According to ML-r2SCAN meta-GGA, Zn2SiP4 [#62] has an average phonon wavenumber of 265 cm⁻¹.